| Compound | Space group | Case | Functional | Remark | Trap level E_t − E_v (+/0) [eV] |
|---|---|---|---|---|---|
| CsTlSeO4 | No. 82 | oxygen vacancy | ML-r2SCAN with HSE06 band edges | further charges may be stable | 1.27 |
| aluminum vanadium oxide (AlV3O9) | No. 15 | hydrogen in an interstitial position | ML-r2SCAN with HSE06 band edges | further charges may be stable | 2.73 |
| SbClF8 | No. 2 | fluorine antisite on the antimony site | ML-r2SCAN+rVV10 with HSE06 band edges | further charges may be stable | 1.42 |
| zinc tungsten nitride (Zn3WN4) | No. 31 | interstitial nitrogen | ML-HSE06 | further charges may be stable | 1.40 |
| Cu2CdSiTe2S2 | Fmm2 | In on Cd's site | ML-r2SCAN with HSE06 band edges | further charges may be stable | 0.73 |
| Hf3O3N2 | No. 8 | niobium substituting for hafnium | ML-HSE06 | further charges may be stable | 3.05 |
| cadmium zinc selenide (CdZn2Se3) | No. 9 | zinc antisite on the selenium site | ML-HSE06 | further charges may be stable | 1.46 |
| scandium vanadium oxide (ScVO4) | No. 63 | hydrogen in an interstitial position | ML-DD-RSH-CAM | further charges may be stable | 3.21 |
| yttrium aluminum phosphide (YAl7P8) | No. 8 | aluminum vacancy | ML-HSE06 | further charges may be stable | 0.90 |
| potassium copper gallium oxide (KCu7Ga8O16) | No. 12 | interstitial oxygen | ML-r2SCAN with HSE06 band edges | further charges may be stable | 0.84 |
| Li4TiSe4 | Pnma | Cr on Li's site | ML-HSE06 | further charges may be stable | 1.69 |
| gallium oxide (Ga2O3) | No. 12 | zinc substituting for gallium | ML-PBE0 | further charges may be stable | 0.73 |
| barium titanium fluoride (BaTiF6) | No. 166 | potassium substituting for barium | ML-r2SCAN with HSE06 band edges | further charges may be stable | 0.82 |
| SrSiO3 | No. 221 | manganese substituting for strontium | ML-r2SCAN with HSE06 band edges | further charges may be stable | 1.47 |
| bismuth indium oxide (Bi3InO6) | No. 148 | zinc substituting for oxygen | ML-r2SCAN with HSE06 band edges | further charges may be stable | 2.32 |
| Ba2Ti4O9F2 | C2/m | N on O's site | ML-DD-RSH-CAM | further charges may be stable | 1.33 |
| Y2SeS2 | P-3m1 | Eu on Y's site | ML-HSE06 | further charges may be stable | 0.01 |
| Ag2CdO4 | I41/a | Cl on O's site | ML-HSE06 | further charges may be stable | 1.82 |
| barium silver phosphide (BaAgP) | No. 189 | strontium substituting for silver | ML-r2SCAN with HSE06 band edges | further charges may be stable | 0.31 |
| Sr4As2O | No. 139 | oxygen vacancy | ML-DD-RSH-CAM | further charges may be stable | 1.78 |
| calcium zinc selenide (CaZn3Se4) | No. 121 | selenium antisite on the zinc site | ML-HSE06 | further charges may be stable | 0.62 |
| rhodium fluoride (RhF3) | No. 167 | lithium in an interstitial position | ML-HSE06 | further charges may be stable | 2.48 |
| AuGaSiO5 | No. 12 | oxygen vacancy | ML-HSE06 | further charges may be stable | 1.46 |
| Sr2Sc2GaBiMoO12 | No. 2 | magnesium substituting for gallium | ML-HSE06 | further charges may be stable | 0.74 |